A fitted model's guesses for known or invented materials (not first-principles results).

crystal & space group & case & method & remark & result \\
\hline
orthorhombic Mn3ClF5 & #65 & - & ML-HSE06 hybrid DFT & - & high-frequency dielectric constant 2.55 \\
trigonal BaB12H12 (barium closo-dodecaborate) & #159 & (10-11) facet, from the bulk band edges & ML-HSE06 hybrid DFT & - & ionisation energy 8.35 eV \\
In0.87Si0.13O1.384N0.12 glass & - & - & ML-r2SCAN+rVV10 & a learned potential made the glass & elastic modulus (E) 104 GPa \\
cubic Tb3PdBr3 & #214 & - & ML-HSE06 hybrid DFT & 4f levels left out & estimated E_gap 0.00 eV \\
tetragonal TiSnBi & #139 & - & ML-optB86b-vdW & - & formation enthalpy -0.20 eV per atom \\
rhombohedral Na2BaGe2Te4 & #166 & - & ML-r2SCAN+rVV10 & without LO-TO splitting & highest phonon wavenumber at q = 0 (without LO–TO splitting) 182 cm-1 \\
6H-SiC(0001) contacted by LaSn3 & - & - & ML-r2SCAN with HSE06 band edges & this method failed a lab check & electron barrier height 1.05 eV \\
AlGaAs2(110) contacted by Cr3Si & - & - & ML-r2SCAN meta-GGA & - & areal energy density of the interface 2.14 J/m² \\
interface of InGaAs (In content 62.5%) with InAs, coherently strained to (001)-oriented InP & - & - & ML-HSE06 with spin–orbit coupling & this method failed a lab check & barrier height for holes going from In0.625Ga0.375As to InAs -0.11 eV \\
triclinic Ca3Ga2Sr6I14Br2Cl8 & #2 & - & ML-r2SCAN meta-GGA & - & modulus of rigidity 5.7 GPa \\
orthorhombic La2ZnTe & #63 & - & ML-r2SCAN+rVV10 & - & formation enthalpy -1.07 eV per atom \\
V2Co3Mn & P21 & (11-1) surface & ML-r2SCAN meta-GGA & - & specific surface energy 2.61 J/m² \\
glassy Ga86Co7B7 (at.%) & - & - & ML-r2SCAN meta-GGA & a learned potential made the glass; the modulus is about 15% above a fully relaxed glass's & elastic modulus (E) 74 GPa \\
film of rhombohedral SbI3(10-11) on tetragonal CuAlS2(101) & - & - & ML-r2SCAN+rVV10 with HSE06 band edges & - & barrier height for holes going from SbI3 to CuAlS2 -0.56 eV \\
bilayer MnSe2 & - & - & ML-r2SCAN+rVV10 & this method failed a lab check & work of separation W_sep 0.316 J/m² \\
RaHfSe3 & C2/m & - & ML-r2SCAN+rVV10 & - & effective mass of a hole (m*h) 0.63 m_0 \\
Zr2Mn5Sn3 & Cm & - & ML-r2SCAN meta-GGA & - & modulus of rigidity 45.1 GPa \\
interface of β-Al0.25In0.25Ga1.5O3 with β-(Al0.75Ga0.25)2O3, coherently strained to (010)-oriented β-Ga2O3 & - & - & an ML model of a dielectric-dependent hybrid with spin–orbit coupling & this method failed a lab check & barrier height for holes going from β-Al0.25In0.25Ga1.5O3 to β-Al1.5Ga0.5O3 0.14 eV \\
tetragonal ThNI (thorium nitride iodide) & #129 & nitrogen-site tellurium, at the allowed chemical potentials that minimize its formation energy & ML-r2SCAN+rVV10 with HSE06 band edges & further charges may be stable & defect formation enthalpy with the Fermi energy at midgap 3.21 eV \\
MgCl2 & Fm-3m & (311) surface & ML-r2SCAN meta-GGA & - & specific surface energy 0.22 J/m² \\
BeTe(001) contacted by GdSi & - & - & ML-r2SCAN with HSE06 band edges & this method failed a lab check; 4f levels left out & electron barrier height 1.45 eV \\
Ga2O3–Al2O3 glass (95 mol% Ga2O3, 5 mol% Al2O3) & - & - & ML-r2SCAN with HSE06's shift & a learned potential made the glass; this method failed a lab check & estimated optical gap E_opt from Tauc extrapolation 3.36 eV \\
C10H8CaO11Zn & P2/c & - & ML-r2SCAN+rVV10 & - & me* 4.8 m_0 \\
monolayer GeSe/Ta(110) interface & - & - & ML-r2SCAN+rVV10 & - & unrelaxed work of separation W_sep 4.73 J/m² \\
cubic Ag3TiSe4 & #215 & - & ML-r2SCAN+rVV10 & - & estimated E_gap 0.00 eV \\
monolayer phosphorene/Ir(110) interface & - & - & ML-r2SCAN+rVV10 with HSE06 band edges & this method failed a lab check & electron barrier height 0.52 eV \\
GaAl3P4 & P-43m & Al migration by the vacancy mechanism, charge: 3, path: the easiest & ML-HSE06 on a learned potential's paths & - & activation barrier for hopping 1.83 eV \\
In2MoO6 & P42/mnm & Na on In's site, in the growth that favours it most & ML-r2SCAN with HSE06 band edges & further charges may be stable & defect formation enthalpy with the Fermi energy at midgap 2.71 eV \\
tetragonal SrNi2V2O8 & #142 & - & ML-r2SCAN+U & - & modulus of rigidity 58 GPa \\
RbDyS2 & R-3m & interstitial H, in the growth that favours it most & ML-r2SCAN+rVV10 with HSE06 band edges & further charges may be stable & defect formation enthalpy with the Fermi energy at midgap 1.71 eV \\
P-62m Pd2Ge(11-21) on Fm-3m NaBr(100) & - & - & ML-r2SCAN+rVV10 & this method failed a lab check & W_sep 0.42 J/m² \\
CdTe(001) contacted by CoSn2 & - & - & ML-r2SCAN meta-GGA & - & areal energy density of the interface 0.51 J/m² \\